Q: What does ML-r2SCAN+rVV10 with HSE06 band edges give for Ir (111) in contact with Ga₂O₃ (011̄2) (corundum structure)?
A: The electron barrier is 1.70 eV.

Task: estimate the ML-r2SCAN+rVV10 with HSE06 band edges result for Sb (0001) in contact with ZrO₂ (210) (polar orthorhombic hafnia structure).
Answer: electron barrier 2.46 eV

Q: What does ML-r2SCAN+rVV10 with HSE06 band edges give for Cd (0001) in contact with LiGaO₂ (010) (β-NaFeO2 structure)?
A: The electron barrier is 1.54 eV.

Q: What does ML-r2SCAN+rVV10 with HSE06 band edges give for Cd(0001) on CaZrO3(001) (orthorhombic perovskite structure)?
A: The electron barrier is 1.79 eV.